Rough figures, taken from calculations and perturbed at random

Task: estimate the approximate HSE06 result for Ca on the Hf sublattice adjacent to Ca substituting for Hf in m-HfO2 (remark: the host may rearrange around Ca_Hf–Ca_Hf(0); the host may rearrange around Ca_Hf(0)).
Answer: neutral-state association energy 0.14 eV

Q: What does approximate HSE06 give for C on Al's site next to Zr on Al's site in α-Al2O3 (remark: C_Al–Zr_Al(0) has rearranged away from the named sites)?
A: The neutral binding energy is 3.85 eV.